Estimates from a network trained on simulations for known or invented materials (not calculations):

amorphous Hf89Si9La2 oxide by ML-r2SCAN+rVV10 (remark: a learned potential made the glass) => energy of formation from the elements -3.66 eV per atom
amorphous Al43Hf36Si21 oxynitride with 18% N by ML-r2SCAN+rVV10 (remark: a learned potential made the glass) => energy of formation from the elements -2.95 eV per atom
amorphous Sb17Ge13Te48Se22 by ML-r2SCAN+rVV10 (remark: a learned potential made the glass) => energy of formation from the elements -0.03 eV per atom
amorphous Si29Ge26Te31Se14 by ML-r2SCAN+rVV10 (remark: a learned potential made the glass) => energy of formation from the elements 0.01 eV per atom